Predictions of a model fitted to DFT for known or invented materials (not simulated directly):

Calculations on the V_F defect in orthorhombic BaSF (Cmce, No. 64) (at the defect's most favorable μ limit) with ML-r2SCAN with HSE06 band edges (remark: further charges may be stable) yield a midgap formation energy of 1.1 eV.
Calculations on the B_O defect in rhombohedral Y6TeO12 (R-3, No. 148) (at the defect's most favorable μ limit) with ML-r2SCAN with HSE06 band edges (remark: further charges may be stable) yield a midgap formation energy of 5.8 eV.
Calculations on holmium at the silver position in K₂AgSb (No. 63) (growth conditions giving the lowest defect formation energy) with ML-r2SCAN+rVV10 with HSE06 band edges (remark: further charges may be stable) yield a midgap formation energy of 2.7 eV.
With ML-r2SCAN with HSE06 band edges, we obtain for interstitial H in Sr2P6O17 (P21) (in the growth that favours it most) (remark: further charges may be stable) a midgap formation energy of 1.3 eV.